Crystal & Symmetry & Case & Theory & Remark & Result \\
\hline
largely disordered MgRu on amorphous ZrO2 & - & - & ML-DFT (r2SCAN) & a learned potential made the glass; this method failed a lab check & WF_eff 3.69 eV \\
K$_{2}$PbS$_{4}$Th & P2/m, monoclinic & at T = 300 K & ML-r2SCAN+rVV10 & - & isotope-pure lattice thermal conductivity (LTC) 1.67 W/m·K \\
C$_{3}$H$_{4}$N$_{4}$Ag$_{2}$O$_{7}$ & C2/c, monoclinic & - & ML-r2SCAN+rVV10 & - & m$_{e}$* 5.6 m_e \\
Fe3Al2Ge & C2/m & (10-1) surface & ML-r2SCAN+rVV10 & - & workfunction 4.43 eV \\
Ruddlesden–Popper Ba$_{3}$O$_{7}$Sn$_{2}$ & - & neutral vacancy on the O sublattice (VO), O-rich limit & ML-DFT (r2SCAN) & - & energy of formation 4.47 eV \\
GaInLi$_{2}$Pd$_{6}$ & R-3m, rhombohedral & - & ML-DFT (r2SCAN) & - & plasma frequency ω$_{p}$ 4.41 eV \\
Hf₇CoPt₃Au & P-42m & - & ML-DFT (r2SCAN) & - & enthalpy of formation -0.74 eV atom⁻¹ \\
HfTaVGe6 & Cmcm & (110) surface & ML-DFT (r2SCAN) & - & workfunction 4.39 eV \\